At the ML-DFT (r2SCAN) level, amorphous Al19.9P7.2Si5.1B4O63.9 (remark: a learned potential made the glass) shows a total dielectric constant (electronic + ionic) of 5.6.

According to ML-DFT (r2SCAN), amorphous ScGeTeSe (atomic ratio Sc:Ge:Te:Se = 31:40:9:20) (remark: a learned potential made the glass) has a total dielectric constant (electronic + ionic) of 22.

According to ML-DFT (r2SCAN), amorphous SnGeSiSe (atomic ratio Sn:Ge:Si:Se = 10:14:20:56) (remark: a learned potential made the glass) has a total dielectric constant (electronic + ionic) of 13.

According to ML-DFT (r2SCAN), amorphous NiCNH (atomic ratio Ni:C:N:H = 67:12:12:9, 2.025 g/cm3) (remark: a learned potential made the glass) has a total dielectric constant (electronic + ionic) of 15.

According to ML-DFT (r2SCAN), amorphous MnNH (atomic ratio Mn:N:H = 65:8:27, 2.355 g/cm3) (remark: a learned potential made the glass) has a total dielectric constant (electronic + ionic) of 14.

According to ML-DFT (r2SCAN), amorphous Si16.5P10.8Mg6.4O66.3 (remark: a learned potential made the glass) has a total dielectric constant (electronic + ionic) of 4.7.

At the ML-DFT (r2SCAN) level, amorphous GeSbSeO (atomic ratio Ge:Sb:Se:O = 14:31:50:5) (remark: a learned potential made the glass) shows a total dielectric constant (electronic + ionic) of 21.

At the ML-DFT (r2SCAN) level, amorphous Zr22Ti8Hf3.3O66.7 (remark: a learned potential made the glass) shows a total dielectric constant (electronic + ionic) of 25.